| formula | space group | theory | remark | predicted Eg [eV] |
|---|---|---|---|---|
| tetragonal NaLiLaInS₄ | P4/nmm, #129 | ML-HSE | - | 2.19 |
| orthorhombic Li₂MgF₄ | Pbam, #55 | ML-HSE | - | 9.97 |
| monoclinic Lu₄MgAl₆O₁₆ | C2/m, #12 | ML-HSE | - | 5.66 |
| trigonal Fr₂NaCoF₆ | P-3m1, #164 | ML-HSE | - | 4.85 |
| YHBr2 | P63/mmc | ML-HSE06+D3 | - | 4.68 |
| orthorhombic Mg₂CdSe₃ | Imm2, #44 | ML-G0W0 with spin-orbit coupling | - | 3.43 |
| orthorhombic Ca₂Al₂O₅ | Pbam, #55 | ML-HSE | - | 5.07 |
| BaZnSe2 | Pmc21 | ML-HSE | - | 2.01 |
| Cs2NaYI6 | P21/c | ML-DD-r2SCANH with spin-orbit coupling | - | 5.43 |
| rhombohedral LiSiS | R-3m, #166 | ML-HSE | - | 1.19 |
| tetragonal CaCdSn₂As₄ | I-4, #82 | ML-HSE | - | 0.76 |
| tetragonal TbCo₄B₂Pd₂ | P4₂/nmc, #137 | ML-HSE | 4f levels left out | 0.00 |
| monoclinic Rb₂Te₃ | Cm, #8 | ML-HSE | - | 1.05 |
| monoclinic LaTaS₄ | C2/c, #15 | ML-HSE | - | 2.33 |
| monoclinic ZnSi₂O₅ | P2₁/c, #14 | ML-HSE | - | 6.00 |
| Zn5BiPtW6O22 | P-1 | ML-HSE | - | 1.31 |
| hexagonal CsAgPt₃Se₄ | P6/mmm, #191 | ML-HSE | - | 1.49 |
| tetragonal NiWSiO₆ | I4₁/amd, #141 | ML-HSE | - | 3.74 |
| monoclinic S₁₀K₇FN₂O₂ | P2₁, #4 | ML-HSE | - | 2.95 |
| CuMgOF2 | P2/m | ML-HSE | - | 3.81 |
| Fe4Co3Rh | P4/mmm | ML-HSE | - | 0.00 |
| rhombohedral Li₈VSi₄H₃ | R-3m, #166 | ML-HSE | - | 0.00 |
| orthorhombic Ca₂PN₃ | Pnma, #62 | ML-evGW0 | - | 4.57 |
| triclinic Te₁₆H₁₃N₃O₄S₂ | P-1, #2 | ML-HSE | - | 0.96 |
| BaAg16Tl16Se16S15 | P2 | ML-HSEsol | - | 0.09 |
| rhombohedral CoPtGa₂O₆ | R3, #146 | ML-HSE | - | 3.26 |
| orthorhombic BiCuCoS₃ | P2₁2₁2₁, #19 | ML-HSE | - | 1.43 |
| orthorhombic SrCaHfO₄ | Cmcm, #63 | ML-HSE | - | 5.16 |
| monoclinic C₇F₁₁CuI₂In₂ | C2/m, #12 | ML-HSE | - | 2.89 |
| orthorhombic Cu₂CaO₄ | Cmcm, #63 | ML-HSE | - | 0.99 |
| orthorhombic Hf₁₄H₄C₂₁ | Fmm2, #42 | ML-HSE | - | 0.00 |
| Na6ClO2F | P-1 | ML-HSE | - | 3.23 |